ML-DFT (r2SCAN) predicts that CaCuIr3 [I4mm, tetragonal] has an ε_2 at 633 nm of 30.4.

ML-DFT (r2SCAN) gives La4ZrZn5 [P4/mmm, tetragonal] an ε_2 at 633 nm of 21.9.